Surrogate-model predictions

DyH2(111) (Fm-3m) deposited on Ta4AlC3(0001) (P63/mmc) | estimated r2SCAN+rVV10 | work of separation 2.51 J/m²
Pnma IrSi(011) on Pm-3m Ba3SnO(100) | estimated r2SCAN+rVV10 | work of separation 2.08 J/m²